Surrogate-model predictions

When Al on Hf's site next to Cu on Hf's site in HfO2 [Pca21] is calculated with surrogate HSE06 (remark: shallow levels aren't counted), the charge-state transition level (1-/2-) referenced to the VBM is 1.45 eV.